At the ML-r2SCAN+rVV10 with HSE06 band edges level, monoclinic SrBiO₃ (010) covered by rhombohedral Pd₂₀Te₇ (01-12) (remark: this method failed a lab check) shows an n-type barrier height of 0.3 eV.
At the ML-r2SCAN level, Ga₂Ba₃Ge₃(001) [I-4m2, #119] shows a vacuum work function of 2.1 eV.